the SnTe(100)/tetragonal Ca$_2$GeO$_4$(001) interface was studied in ML-r2SCAN+rVV10 (remark: this method failed a lab check), where its work of separation W$_{sep}$ equals 0.54 J m-2. Within ML-r²SCAN, MgGe2Zn5 (I4mm) is found to have a bulk modulus B of 69 GPa. Within ML-r²SCAN, the a-HfO$_2$/RePd interface (remark: a learned potential made the glass) is found to have a rigid work of separation of 1.34 J m-2. zinc titanium oxide (ZnTiO$_3$) (R$\bar{3}$, No. 148) was studied in ML-r2SCAN+U, where its bulk modulus B equals 191 GPa.